Estimates for ideal, clean interfaces

| Crystal | Theory | Remark | Ideal work of separation (W_sep) [J/m2] |
|---|---|---|---|
| film of Nb₃Al₂C(110) on BaAgSb(101̄0) | estimated r2SCAN+rVV10 | this method failed a lab check: work of separation | 1.6 |
| film of DyH₂(111) on AlSb(100) | estimated r2SCAN+rVV10 | this method failed a lab check: work of separation | 1.25 |
| film of BaMg₂Sb₂(0001) on ZnO₂H₂(010) | estimated r2SCAN+rVV10 | - | 1.56 |
| Pm-3m LaPb3(110) on P63/m Nb3S4(10-10) | estimated r2SCAN+rVV10 | - | 1.65 |
| film of SbI₃(0001) on Li₃As(0001) | estimated r2SCAN+rVV10 | - | 0.49 |
| Pm-3m LaPb3(110) on P42/nmc Nb4O5(100) | estimated r2SCAN+rVV10 | - | 2.72 |
| film of NaI(110) on SnS(100) | estimated r2SCAN+rVV10 | - | 0.26 |
| film of tetragonal GeO₂(100) on Ba₃V₂O₈(011̄5) | estimated r2SCAN+rVV10 | - | 0.75 |
| C2/m Nb6C5(110) on Fd-3m ScNi2(111) | estimated r2SCAN+rVV10 | - | 3.75 |
| film of Ru(101̄0) on AuSn(101̄0) | estimated r2SCAN+rVV10 | - | 3.16 |
| film of Rh(110) on KAuO₂(001) | estimated r2SCAN+rVV10 | this method failed a lab check: work of separation | 0.46 |
| Pm-3m HoTl(110) on I-42d ZnGeP2(100) | estimated r2SCAN+rVV10 | this method failed a lab check: work of separation | 2.08 |
| film of CuGaS₂(110) on ScAuSn(110) | estimated r2SCAN+rVV10 | - | 1.29 |
| Pm-3n Nb3Pt(100) on Cmcm BaPd(010) | estimated r2SCAN+rVV10 | - | 1.97 |
| film of Ti₃AlN(111) on hexagonal Si₃N₄(101̄0) | estimated r2SCAN+rVV10 | this method failed a lab check: work of separation | 3.53 |
| film of Ni₃S₂(011̄2) on V(110) | estimated r2SCAN+rVV10 | - | 4.11 |
| film of NdZn(110) on LaMg₂(100) | estimated r2SCAN+rVV10 | - | 1.85 |
| film of YNi₂(100) on ThN(100) | estimated r2SCAN+rVV10 | - | 2.65 |
| Pm-3m ZrRu(100) on P-3m1 MgI2(0001) | estimated r2SCAN+rVV10 | this method failed a lab check: work of separation | 0.87 |
| film of CoAl(111) on TiSe₂(0001) | estimated r2SCAN+rVV10 | - | 1.78 |
| Pm-3m TmIn3(100) on P-3m1 Ag2F(10-10) | estimated r2SCAN+rVV10 | - | 2.65 |
| film of MoP(0001) on Ta₂O₅(100) | estimated r2SCAN+rVV10 | this method failed a lab check: work of separation | 2.32 |
| film of Ta₂N(101̄0) on PtF₄(010) | estimated r2SCAN+rVV10 | this method failed a lab check: work of separation | 5.72 |
| film of Pd(100) on PdSi(011) | estimated r2SCAN+rVV10 | - | 3.93 |